Properties predicted by machine learning for known or invented materials (not first-principles results).

Formula; Functional; Interfacial energy γ [J m⁻²]
Zr2Ga on CdTe(110); ML-DFT (r2SCAN); 0.30
V3Ir on c-BN(001); ML-DFT (r2SCAN); 3.70
ZrPd3 on InP(110); ML-DFT (r2SCAN); 0.86
gallium phosphide (001) covered by TiAl2; ML-DFT (r2SCAN); 0.72